Ca₂IrCu [R3m, rhombohedral] by ML-r2SCAN -> bulk modulus 39 GPa